Machine-learning estimates, not calculations

ferroelectric orthorhombic hafnium oxide, Ba–W complex (Ba_Hf–W_Hf) / ML-HSE06 / pairing energy for Fermi level at the host's own trapped hole's level (> 0 is attractive) -0.13 eV